- Cu2YTaIr [P4/mmm]: ML-r²SCAN rigidity modulus 49.0 GPa
- hexagonal Nd₃UO₆Cl₃ [P6₃/m]: ML-r2SCAN+U and HSE06 ε∞ 4.34
- monoclinic La₄CuBr₅ [C2/m], neutral Br vacancy, bromine-rich environment: ML-r2SCAN+rVV10 E_form 3.83 eV
- Bi(0001) bonded to ZrO₂(001) (tetragonal zirconia type): ML-r2SCAN+rVV10 with HSE06 band edges Ec − EF at the interface 1.27 eV
- SrCu2S4 [P21/m]: ML-r²SCAN CBM effective mass 0.69 mₑ
- crystalline Al3YN4 on amorphous HfO2 with 4.5 O/nm² between them: ML-r²SCAN (remark: a learned potential made the glass; this method failed a lab check) effective work function (EWF) 4.04 eV
- largely disordered Al₃Pt/a-HfO₂ interface, interfacial oxygen 2 nm⁻²: ML-r²SCAN (remark: a learned potential made the glass) work per unit area to separate the interface without relaxation 3.00 J/m^2
- Cd2CuPt [F-43m]: ML-r²SCAN rigidity modulus 21.6 GPa
- cubic CaPd₃C (111) surface [Pm-3m]: ML-r²SCAN surface energy per unit area 1.08 J/m^2
- Hf₂Ni deposited on Ge(110): ML-r2SCAN with HSE06 band edges (remark: this method failed a lab check) Ec − EF at the interface 0.51 eV
- SrBeS2 [Pnma]: ML-r2SCAN, averaged at 300 K, over all directions direction-averaged hole mass 0.91 mₑ
- ZrRh6Zn5 [Cmmm]: ML-r²SCAN rigidity modulus 78 GPa
- stannite Ag₂ZnSnS₄(001)/cubic GaP(110) heterojunction: ML-r2SCAN+rVV10 with HSE06 band edges barrier height for holes going from Ag₂ZnSnS₄ to GaP 0.36 eV
- (Te,V)Ox-inserted amorphous SiO₂/HfO₂ (inserted cations: 75% Te, 25% V): ML-r²SCAN (remark: a learned potential made the glass; this method failed a lab check; the HfO2 is largely crystalline) ΔVt -0.799 V
- MnTi/a-ZrO₂ interface: ML-r²SCAN (remark: a learned potential made the glass) work per unit area to separate the interface without relaxation 3.98 J/m^2
- hexagonal Ti₃TaS₄ [P-6m2]: ML-r²SCAN (remark: without LO-TO splitting) highest Γ-point phonon frequency 406 cm^-1
- ScNi2 on BAs(110): ML-r²SCAN areal energy density of the interface 0.46 J/m^2
- hexagonal CrSb(0001) contact on zircon-type HfSiO₄(110): ML-r2SCAN+rVV10 with HSE06 band edges (remark: this method failed a lab check) Ec − EF at the interface 1.92 eV
- cubic Mg₈TeS₇ [Fm-3m]: ML-r²SCAN r2SCAN high-frequency relative permittivity 5.39
- W2FeRh9 [P4/mmm]: ML-r²SCAN plasma frequency ωp 4.35 eV
- monoclinic Cs₈Al₄Ga₂₇Sb₂₁As₂ [P2/m]: ML-r2SCAN+rVV10 average lattice thermal conductivity κL at room temperature without isotope scattering (Boltzmann transport equation, r2SCAN) 1.91 W/(m·K)
- 1L-MoSSe (S side down)/Cd(10-10) interface: ML-r2SCAN+rVV10 energy per unit area to separate the interface into unrelaxed slabs 0.47 J/m^2
- orthorhombic LuAl₁₄N₁₅ [Cmc2₁]: ML-r²SCAN ε∞ 4.44
- tetragonal W₅Si₃(110) contact on trigonal HfSe₂(0001): ML-r2SCAN+rVV10 with HSE06 band edges (remark: this method failed a lab check) Ec − EF at the interface 0.15 eV